Neural-network predictions for real and hypothetical materials:

We ran ML-r²SCAN+rVV10 with HSE06 band edges on the interface between Ag(001) and Nb2O5(100) and found that its n-type SBH is 0.27 eV.
We ran ML-r2SCAN meta-GGA on a crystalline Ti3Ba gate electrode on a-HfSiO4 (remark: a learned potential made the glass; this method failed a lab check) and found that its effective work function is 3.56 eV.
When a V3Nb gate electrode on a-Al2O3, with 2 O/nm² at the interface is calculated with ML-r2SCAN meta-GGA (remark: a learned potential made the glass; this method failed a lab check), the effective work function is 3.88 eV.
When Sc4O4Te3 in Amm2, no. 38 is calculated with ML-r²SCAN+rVV10, the predicted electronic band gap is 0.03 eV.
We ran ML-r2SCAN meta-GGA on Ba7Y2Zn16Si14Pt15(100) surface in I-4m2, no. 119 and found that its surface energy per unit area is 1.00 J m-2.
When Be9Al8V2Ni3 in P1, no. 1 is calculated with ML-r2SCAN meta-GGA, the electrical resistivity at 300 K is 39.7 μΩ cm.
When AuIrS2 in P2/c is calculated with ML-r2SCAN meta-GGA, the m_h is 0.52 m_e.
When CaCu5V2O12 in I4/mmm, no. 139 is calculated with ML-r2SCAN meta-GGA, the bare plasma frequency ω_pl is 1.11 eV.
We ran ML-r²SCAN+rVV10 on a Fm-3m CaTe(100)/P4/nmm SrHCl(001) stack, fit 2 (remark: this method failed a lab check) and found that its W_sep is 0.36 J m-2.
We ran an ML model of a dielectric-dependent hybrid with spin–orbit coupling on the BaSn0.5Ti0.5O3/BiAl0.5Y0.5O3 heterojunction on Ba0.5Sr0.5HfO3(001) (remark: this method failed a lab check) and found that its VBM of BaSn0.5Ti0.5O3 relative to BiAl0.5Y0.5O3 is -0.61 eV.
When the a-Al0.7Y0.3O1.5–4H-SiC interface is calculated with ML-r²SCAN with hybrid band edges (remark: a learned potential made the glass; this method failed a lab check), the conduction band discontinuity (Al0.7Y0.3O1.5 relative to 4H-SiC) is 0.84 eV.
We ran ML-HSE06 hybrid DFT on La4N3Se in R-3m, no. 166 and found that its predicted electronic band gap is 0.00 eV.